Estimated by a model fitted to DFT

## ScGe (010) (Cmcm) on Ag (110) (Fm-3m)
surrogate r2SCAN+rVV10 results
W_sep: 2.1 J m⁻²

## Co2FeSi (100) (Fm-3m) on NiSi2 (111) (Fm-3m)
surrogate r2SCAN+rVV10 results
W_sep: 3.7 J m⁻²

## CaTiO3 (010) (Pnma) on AgAuF4 (100) (I4/mcm)
surrogate r2SCAN+rVV10 results
W_sep: 1.1 J m⁻²

## YGa2 (11-20) (P6/mmm) on RuAl (111) (Pm-3m)
surrogate r2SCAN+rVV10 results
W_sep: 4.5 J m⁻²

## ZrSi (001) (Cmcm) on InTaO4 (010) (P2/c)
surrogate r2SCAN+rVV10 results
remark: this method failed a lab check: work of separation
W_sep: 1.9 J m⁻²

## WS2 (0001) (P63/mmc) on PbI2 (0001) (P63mc) [4H polytype]
surrogate r2SCAN+rVV10 results
W_sep: 0.2 J m⁻²

## P6/mmm YGa2(0001) on P6222 TaGe2(10-11)
surrogate r2SCAN+rVV10 results
W_sep: 3 J m⁻²

## PdCu3 (100) (Pm-3m) on BaSe3 (100) (P-421m)
surrogate r2SCAN+rVV10 results
remark: this method failed a lab check: work of separation
W_sep: 1.9 J m⁻²

## AuSn4 (001) (Ccce) on BaCu2O2 (100) (I41/amd)
surrogate r2SCAN+rVV10 results
remark: this method failed a lab check: work of separation
W_sep: 0.8 J m⁻²

## P213 CoSi(111) on P6/mmm LaZn5(10-10)
surrogate r2SCAN+rVV10 results
W_sep: 3.1 J m⁻²

## Ge (110) (Fd-3m) on AlGaAs2 (100) (P-4m2) [zincblende (110)]
surrogate r2SCAN+rVV10 results
W_sep: 2.1 J m⁻²

## TlAgTe (101) (Pnma) on SnO2 (101) (P42/mnm)
surrogate r2SCAN+rVV10 results
W_sep: 0.9 J m⁻²

## Fm-3m ThN(100) on I41/a BaMoO4(001)
surrogate r2SCAN+rVV10 results
remark: this method failed a lab check: work of separation
W_sep: 1.5 J m⁻²

## Mo2B (001) (I4/mcm) on SrNbO3 (100) (Pnma)
surrogate r2SCAN+rVV10 results
W_sep: 2.7 J m⁻²

## I4/mmm TiAl3(001) on I-42d CuAlTe2(001)
surrogate r2SCAN+rVV10 results
remark: this method failed a lab check: work of separation
W_sep: 1.8 J m⁻²

## Pt (111) (Fm-3m) on SrCuAs (11-20) (P63/mmc)
surrogate r2SCAN+rVV10 results
remark: this method failed a lab check: work of separation
W_sep: 2.7 J m⁻²

## TbZn (100) (Pm-3m) on Zr3O (10-11) (R-3c)
surrogate r2SCAN+rVV10 results
W_sep: 3.1 J m⁻²

## HoTe (100) (Fm-3m) on SiSe2 (010) (Ibam)
surrogate r2SCAN+rVV10 results
remark: this method failed a lab check: work of separation
W_sep: 0.6 J m⁻²

## Co2MnGa (110) (Fm-3m) on ZnF2 (100) (P42/mnm)
surrogate r2SCAN+rVV10 results
remark: this method failed a lab check: work of separation
W_sep: 0.9 J m⁻²

## Hf3AlN (010) (Cmcm) on NdSe (100) (Fm-3m)
surrogate r2SCAN+rVV10 results
W_sep: 2.1 J m⁻²

## PdSi (011) (MnP structure)/Be (0001) interface
surrogate r2SCAN+rVV10 results
remark: this method has passed no lab check, and failed one on pairs that react
W_sep: 2.2 J m⁻²

## TiAl (110) (P4/mmm) on La2O2Se (01-11) (P-3m1)
surrogate r2SCAN+rVV10 results
remark: this method failed a lab check: work of separation
W_sep: 1.4 J m⁻²

## Ru (0001) (P63/mmc) on GaAs (111)A (F-43m)
surrogate r2SCAN+rVV10 results
remark: this method failed a lab check: work of separation
W_sep: 2.6 J m⁻²

## R-3m RbSmSe2(0001) on P63/mmc MoS2(0001)
surrogate r2SCAN+rVV10 results
W_sep: 0.3 J m⁻²

## SrMoO4 (001) (scheelite structure)/Tl (0001) interface
surrogate r2SCAN+rVV10 results
remark: this method failed a lab check: a work of adhesion's change between two substrates
W_sep: 0.4 J m⁻²

## CdTe (100) (F-43m) on PdS (001) (P42/m)
surrogate r2SCAN+rVV10 results
W_sep: 0.9 J m⁻²

## I4/mmm Ba4As2O(110) on R-3m CuRhO2(10-14)
surrogate r2SCAN+rVV10 results
W_sep: 2 J m⁻²

## P4/mmm TiAlN2(001) [rock salt (100)] on Fm-3m LiF(100)
surrogate r2SCAN+rVV10 results
remark: this method failed a lab check: work of separation
W_sep: 1.9 J m⁻²

## P42/ncm AuBr(001) on Fm-3m NaF(100)
surrogate r2SCAN+rVV10 results
W_sep: 0.2 J m⁻²

## Zr5Si3 (10-10) (P63/mcm) on Ca3SiO (001) (Pnma)
surrogate r2SCAN+rVV10 results
remark: this method failed a lab check: work of separation
W_sep: 1.3 J m⁻²

## AgAlO2 (10-10) (P63/mmc) on AlWO4 (20-1) (C2/m)
surrogate r2SCAN+rVV10 results
W_sep: 0.5 J m⁻²

## BaTi2O5 (10-1) (C2) on Ga2AsP (100) (P-4m2) [zincblende (110)]
surrogate r2SCAN+rVV10 results
W_sep: 1 J m⁻²